A fitted model's guesses for real and hypothetical materials.

amorphous S70Ba19Ca11 oxynitride with 41% N | ML-r²SCAN+rVV10 (remark: a learned potential made the glass) | formation energy: -1.64 eV/atom
Yb$_{3}$Si$_{5}$ on 6H-SiC(000$\bar{1}$) | ML-r²SCAN with HSE06 band edges (remark: this method failed a lab check) | E$_{c}$ − E$_{F}$ at the interface: 1.89 eV
Li$_{2}$TlIn$_{7}$ in #115 | ML-r2SCAN | shear modulus G: 11.8 GPa
Ba$_{3}$Ge$_{4}$Ta$_{6}$O$_{26}$ in #189 | ML-HSE06 | estimated band gap: 4.69 eV
BaMnP$_{2}$O$_{7}$ in #14 | ML-r²SCAN+U | K$_{0}$: 63 GPa
Co$_{0.72}$Nb$_{0.19}$Si$_{0.09}$ glass | ML-r2SCAN (remark: a learned potential made the glass; the modulus is about 15% above a fully relaxed glass's) | elastic modulus: 166 GPa
C$_{7}$H$_{10}$N$_{6}$O$_{8}$S in #2 | ML-r²SCAN, averaged at 300 K, over all directions | average hole effective mass: 11.5 m_e
amorphous Si65Ni22P13 oxide | ML-r2SCAN (remark: a learned potential made the glass) | static relative permittivity ε$_{r}$: 4.69
Ga$_{4}$SiO$_{8}$ in #12, magnesium interstitial ($\mathrm{Mg_{i}}$) | an ML model of the study of a defect (r²SCAN, against HSE06's band edges) (remark: further charges may be stable) | mid-gap defect formation energy in the most favourable chemical-potential limit: 0.01 eV
Ti2CoPtSF12 in Pbcm | ML-r²SCAN+U and HSE06 | static relative permittivity: 7.3
amorphous Ge23Si13Se64 | ML-r²SCAN+D3 (remark: a learned potential made the glass) | formation energy: -0.26 eV/atom
Nb(110) contact to HfSe$_{2}$ monolayer | ML-r²SCAN+rVV10 with HSE06 band edges (remark: this method failed a lab check) | E$_{c}$ − E$_{F}$ at the interface: 0.23 eV
Dy$_{2}$HfS$_{5}$ in #62, chlorine-for-sulfur substitution ($\mathrm{Cl_{S}}$) | ML-HSE06 (remark: further charges may be stable; 4f levels left out) | (+/0) donor level above the valence band: 2.02 eV
ferroelectric orthorhombic HfO$_{2}$(110) covered by TiN(100) | ML-r²SCAN+rVV10 (remark: this method failed a lab check) | interfacial work of separation: 1.61 J m⁻²
Sm$_{2}$Cr$_{6}$BO$_{2}$(001) slab in #8 | an ML model of the study of adsorption in HSE06+D4 (starting from r²SCAN's structures) | E$_{ads}$(F) from HSE06+D4: -2.63 eV
LiNiH$_{3}$(100) slab in #221 | ML-RPBE | adsorption energy of COOH calculated with the RPBE functional: -0.50 eV
Mg$_{3}$Be$_{4}$Te$_{7}$ in #4, interstitial tellurium ($\mathrm{Te_{i}}$) | ML-DD-RSH-CAM (remark: further charges may be stable) | (+/0) donor level above the valence band: 0.53 eV
K$_{4}$Y$_{2}$O$_{5}$ in #14 | ML-r²SCAN+U and HSE06 | ion-clamped dielectric constant: 2.83
Pb(001) on Hf-ended SrHfO3(101) (orthorhombic perovskite structure) | ML-r²SCAN+rVV10 with HSE06 band edges | E$_{c}$ − E$_{F}$ at the interface: 2.58 eV
amorphous Al54Ba40Si6 oxynitride with 13% N | ML-r2SCAN (remark: a learned potential made the glass) | static relative permittivity ε$_{r}$: 11.9
CaAuZn$_{3}$(112) slab in #107 | ML-r2SCAN | γ$_{surf}$: 0.87 J m⁻²
LuMoO4F in P21/c | ML-r2SCAN | static relative permittivity: 9.9
W(100) contact to Bi$_{2}$Te$_{3}$ monolayer | ML-r²SCAN+rVV10 | work of adhesion W$_{adh}$ for rigid separation: 4.10 J m⁻²
InGaN$_{2}$(010) [wurtzite (10-10)] covered by BeSe(100) | ML-r²SCAN+rVV10 (remark: this method failed a lab check) | interfacial work of separation: 1.79 J m⁻²